ML-HSE06 gives thorium(IV) phosphide (space group I-43d) an enthalpy of formation of -1.56 eV/atom.